formula; symmetry; case; functional; remark; result
rhombohedral TiS2; R-3m, #166; H_i center; an ML model of the study of a defect (r²SCAN+rVV10, against HSE06's band edges); further charges may be stable; ΔHf of the defect at EF = E_VBM + Eg/2 in its most favorable growth limit 0.76 eV
a-SiO2–Al2O3–P2O5 (80.2 mol% SiO2, 13.8 mol% Al2O3, 6 mol% P2O5); -; -; ML-r²SCAN with HSE06's shift; "a learned potential made the glass; this method failed a lab check"; estimated E_Tauc 7.08 eV
orthorhombic Pu4Si3RuPt6Rh2; Amm2, #38; -; ML-DFT-r2SCAN; -; rigidity modulus 64 GPa
orthorhombic SrH2; Pnma, #62; -; ML-DFT-r2SCAN; -; conduction-band effective mass 0.74 m_0
a-CaO–HfO2–ZrO2 (52 mol% CaO, 33 mol% HfO2, 15 mol% ZrO2); -; -; ML-r²SCAN+rVV10; a learned potential made the glass; E 101 GPa
AlAs/GaAs0.3125Sb0.6875 heterojunction, (001) orientation, at the in-plane lattice constant of InP; -; -; ML-HSE06 + spin-orbit coupling; this method failed a lab check; hole barrier from the first layer into the second layer -1.03 eV
a-Hf0.48Si0.27Al0.25O0.79N0.73; -; -; ML-r²SCAN+rVV10; a learned potential made the glass; formation energy -2.41 eV per atom
La2CoCrO6; P21/c; (101) surface, from the bulk band edges; ML-DFT-HSE06; -; ionization potential 5.04 eV
Ru3Si in contact with a-HfO2, interfacial oxygen 4.5 nm⁻²; -; -; ML-DFT-r2SCAN; a learned potential made the glass; rigid work of separation 2.52 J/m2
C5H12CdCl3N; Cc; S on Cl's site; ML-r²SCAN+rVV10 with HSE06 band edges; further charges may be stable; E(0/+) - E_VBM 1.23 eV
MgSiF6; R-3; -; ML-DFT-HSE06; -; estimated Eg 10.27 eV
orthorhombic Ni2Si(100)/cubic CaSe(100) contact; -; -; ML-r²SCAN+rVV10 with HSE06 band edges; this method failed a lab check; barrier height ΦBn 1.13 eV
film of tetragonal Ba2Nb5O9(001) on rhombohedral InSe(0001); -; -; ML-r²SCAN+rVV10; this method failed a lab check; work of separation per unit area 0.68 J/m2
TeCrO4; Cmcm; neutral Te vacancy, Te-rich; ML-r²SCAN+U; -; E_form 3.46 eV
tetragonal Na2SrCd4; I4/mmm, #139; -; ML-DFT-r2SCAN; -; rigidity modulus 11.9 GPa
cubic IrCr3(211) surface; Pm-3m, #221; -; an ML model of the study of adsorption in HSE06+D4 (starting from r²SCAN's structures); -; O adsorption energy (HSE06+D4) -1.77 eV
S solute in Co at 800 K; -; -; ML-DFT-r2SCAN; -; free energy of solute segregation to grain boundaries -1.02 eV
monoclinic Sr10Sm4Lu6O25; Cm, #8; -; ML-DFT-HSE06; -; optical dielectric constant 3.49
monoclinic Sc3SbO3; C2/m, #12; v_O center; ML-DD-RSH-CAM; further charges may be stable; E(−/0) - E_VBM 0.39 eV
orthorhombic C8H8O4Si; Aea2, #41; -; ML-r²SCAN+rVV10; -; conduction-band effective mass 4.5 m_0
a-Sc2O3–La2O3–TiO2 (55 mol% Sc2O3, 25.2 mol% La2O3, 19.8 mol% TiO2); -; -; ML-DFT-r2SCAN; a learned potential made the glass; formation energy -3.43 eV per atom
hexagonal Ga5S3; P6_3/mcm, #193; -; ML-DFT-r2SCAN; -; incompressibility 41.3 GPa
monoclinic SrSnAsP; Cc, #9; -; ML-r²SCAN+rVV10; -; hole effective mass 0.40 m_0
ScFeTeO6; P-31c; (10-11) surface, from the bulk band edges; ML-DFT-HSE06; -; ionization potential 8.22 eV